Estimates, from a fitted model

Table. ML-estimated static relative permittivity.
Ca2ZnMoO6: 27
K₂Ti₀.₆Ru₀.₄O₃: 11
La₂Zr₁.₉₄Ti₀.₀₆O₇: 29
GeC: 10
Ru₀.₈Co₀.₂O₂: 16
Y₂TePbO₈: 15
Er₂Hf₂O₇: 31
Li0.94Cs0.06F: 9
HgSn2(PO4)3: 8
SbScO₃: 12
TbSnTaO6: 20
Sr₅Ta₃.₃Nb₀.₇O₁₅: 34
MnAlO₃ (Pnma): 14
Er₂W₄O₁₁: 19
LiCNS: 5.2
Sr₄SnN₄O₁₆: 8.0